Machine-learning estimates, not calculations

When the F-Li pair (F_{i}–Li_{Si}) in alpha-quartz silicon dioxide is calculated with ML-DFT-HSE06, the complex binding energy (energy released on pairing) for Li_{Si}^3- + F_{i}^- ⇌ (Li_{Si}-F_{i})^4- is -1.56 eV. When the Zn-Hf pair (Zn_{Y}–Hf_{Y}) in C-type yttria is calculated with ML-estimated DFT-HSE06 (remark: shallow levels aren't counted), the (0/2−) defect level above the top of the valence band is 5.17 eV. We ran ML-predicted DFT-HSE06 on the Mn-vacancy pair (Mn_{i}–V_{O}) in monoclinic gallium(III) oxide and found that its complex binding energy (energy released on pairing) for V_{O}^0 + Mn_{i}^2+ ⇌ (V_{O}-Mn_{i})^2+ is 0.59 eV. When Mn migration by the interstitial mechanism in InGaZnO4 (P2/m) (ordered crystalline, charge 0) is calculated with ML-predicted DFT-HSE06, the migration barrier is 0.34 eV.